ML estimates for possibly hypothetical materials (not first-principles results)

crystal  theory  free energy of grain boundary segregation [eV]
Hf in Ti at 600 K  ML-r2SCAN  -0.14
niobium in nickel at 750 K  ML-r2SCAN  -0.61
Mo in Ru at 850 K  ML-r2SCAN  -0.15
In in Cu at 850 K  ML-r2SCAN  -0.54